Machine-learning estimates, not calculations

1. sinoite (disilicon dinitride oxide), iron–oxygen complex (Fe(Si)–O(N)): ML-DFT-HSE06 (remark: shallow levels aren't counted) charge-state transition level (-1/0) referenced to the VBM 3.59 eV
2. β-trisilicon tetranitride, strontium–oxygen complex (Sr(Si)–Oᵢ): ML-predicted DFT-HSE06 (remark: shallow levels aren't counted) charge-state transition level (-2/-1) referenced to the VBM 2.29 eV
3. h-boron nitride (No. 194), arsenic–gallium complex (As(B)–Ga(B)): ML-predicted DFT-HSE06 (remark: shallow levels aren't counted) charge-state transition level (0/+1) referenced to the VBM 2.57 eV
4. monoclinic zirconium(IV) oxide, selenium–yttrium complex (Se(O)–Y(Zr)): ML-DFT-HSE06 (remark: shallow levels aren't counted) charge-state transition level (-1/+1) referenced to the VBM 1.94 eV
5. monoclinic HfO2 (P21/c), Fe on Hf's site next to W on Hf's site: ML-DFT-HSE06 (remark: shallow levels aren't counted) charge-state transition level (-2/-1) referenced to the VBM 4.04 eV
6. α-calcium difluoride, carbon–fluorine complex (C(F)–Fᵢ): estimated DFT-HSE06 (remark: shallow levels aren't counted) charge-state transition level (-2/-1) referenced to the VBM 6.16 eV
7. HfZrO4 (Pc), La on Zr's site next to Se on O's site, an ordered alloy: ML-predicted DFT-HSE06 (remark: shallow levels aren't counted) charge-state transition level (-3/-1) referenced to the VBM 5.46 eV
8. 2H-MoS2 (P63/mmc), La on Mo's site next to P on S's site: ML-estimated DFT-HSE06 (remark: shallow levels aren't counted) charge-state transition level (-1/0) referenced to the VBM 0.75 eV
9. α-quartz silicon(IV) oxide (No. 154), carbon–lithium complex (C(Si)–Liᵢ): ML-estimated DFT-HSE06 (remark: shallow levels aren't counted) charge-state transition level (0/+1) referenced to the VBM 5.77 eV
10. zircon-type hafnium(IV) silicate, manganese–sodium complex (Mnᵢ–Naᵢ): estimated DFT-HSE06 (remark: shallow levels aren't counted) charge-state transition level (+3/+4) referenced to the VBM 1.39 eV
11. aluminium nitride, vacancy–iron complex (V(Al)–Feᵢ): surrogate DFT-HSE06 (remark: shallow levels aren't counted) charge-state transition level (-2/-1) referenced to the VBM 3.19 eV
12. gallium mononitride, fluorine–cobalt complex (F(N)–Coᵢ): ML-DFT-HSE06 (remark: shallow levels aren't counted) charge-state transition level (+1/+3) referenced to the VBM 1.76 eV